orthorhombic PdP2O6 (010)/cubic LaAlO3 (110) junction, coincidence cell 2; ML-r2SCAN+rVV10 (remark: this method failed a lab check); work of separation: 1.15 J/m²
Ba2FeSbH9I3O4 in Cm; ML-r2SCAN+rVV10 (remark: without LO-TO splitting); highest zone-center phonon frequency: 3719 cm⁻¹